1. Si-B-Al-Zn-O glass (cation ratio Si:B:Al:Zn = 50:22:17:11): ML-r²SCAN+rVV10 (remark: a learned potential made the glass) tensile modulus 59 GPa
2. non-crystalline SiAlOxNy (Si:Al = 79:21, O:N = 50:50): ML-r²SCAN+rVV10 (remark: a learned potential made the glass) tensile modulus 171 GPa
3. a-W0.64Ni0.23Pd0.13: ML-r2SCAN (remark: a learned potential made the glass; the modulus is about 15% above a fully relaxed glass's) tensile modulus 187 GPa
4. non-crystalline Co0.51Si0.15B0.34: ML-r2SCAN (remark: a learned potential made the glass; the modulus is about 15% above a fully relaxed glass's) tensile modulus 214 GPa
5. non-crystalline NbBiOxNy (Nb:Bi = 97:3, O:N = 50:50): ML-r²SCAN+rVV10 (remark: a learned potential made the glass) tensile modulus 122 GPa
6. a-Ga0.93Sn0.07: ML-r²SCAN+rVV10 (remark: a learned potential made the glass) tensile modulus 62 GPa
7. amorphous Si75Ta13Bi12 oxide: ML-r²SCAN+rVV10 (remark: a learned potential made the glass) tensile modulus 61 GPa
8. non-crystalline La0.07C0.93 (2.168 g/cm3): ML-r²SCAN+rVV10 (remark: a learned potential made the glass) tensile modulus 217 GPa
9. amorphous La62Co38 oxide: ML-r²SCAN+rVV10 (remark: a learned potential made the glass) tensile modulus 78 GPa
10. amorphous Rh oxide: ML-r²SCAN+rVV10 (remark: a learned potential made the glass) tensile modulus 100 GPa
11. non-crystalline HfSiOxNy (Hf:Si = 82:18, O:N = 50:50): ML-r²SCAN+rVV10 (remark: a learned potential made the glass) tensile modulus 161 GPa
12. non-crystalline Hf0.49Mg0.27Zr0.24O1.73: ML-r²SCAN+rVV10 (remark: a learned potential made the glass) tensile modulus 142 GPa
13. non-crystalline Zr0.83La0.08Al0.09O1.915: ML-r²SCAN+rVV10 (remark: a learned potential made the glass) tensile modulus 134 GPa
14. non-crystalline Zr0.6Ti0.22Al0.18O1.91: ML-r²SCAN+rVV10 (remark: a learned potential made the glass) tensile modulus 139 GPa
15. non-crystalline Al0.7Ti0.23B0.07O1.615: ML-r²SCAN+rVV10 (remark: a learned potential made the glass) tensile modulus 146 GPa
16. a-Ni0.47Co0.39Ta0.14: ML-r2SCAN (remark: a learned potential made the glass; the modulus is about 15% above a fully relaxed glass's) tensile modulus 152 GPa
17. non-crystalline Mo0.82Ti0.15N0.03: ML-r2SCAN (remark: a learned potential made the glass; the modulus is about 15% above a fully relaxed glass's) tensile modulus 154 GPa
18. non-crystalline Al0.44In0.23Ti0.23Ga0.1O1.615: ML-r²SCAN+rVV10 (remark: a learned potential made the glass) tensile modulus 128 GPa
19. non-crystalline Hf0.47Al0.39Ti0.14O1.805: ML-r²SCAN+rVV10 (remark: a learned potential made the glass) tensile modulus 150 GPa
20. non-crystalline Mg0.38Y0.32Si0.3O1.46: ML-r²SCAN+rVV10 (remark: a learned potential made the glass) tensile modulus 107 GPa
21. amorphous Y₂O₃-Al₂O₃ (molar ratio 63:37): ML-r²SCAN+rVV10 (remark: a learned potential made the glass) tensile modulus 118 GPa
22. amorphous Zn34In33Sn17B16 oxide: ML-r²SCAN+rVV10 (remark: a learned potential made the glass) tensile modulus 101 GPa
23. a-Fe0.75B0.17P0.08: ML-r2SCAN (remark: a learned potential made the glass; the modulus is about 15% above a fully relaxed glass's) tensile modulus 168 GPa
24. non-crystalline W0.41Mg0.4B0.19O1.915: ML-r²SCAN+rVV10 (remark: a learned potential made the glass) tensile modulus 59 GPa